formula & space group & system & method & remark & result \\
\hline
Zn$_{2}$SiO$_{4}$ & Pnma, #62 & N on the O site & ML-HSE06 & further charges may be stable & transition level above valence band (0/-1) 2.99 eV \\
W(100)–BiOCl monolayer interface & - & - & ML-r2SCAN+rVV10 & - & unrelaxed work of separation 1.04 J/m² \\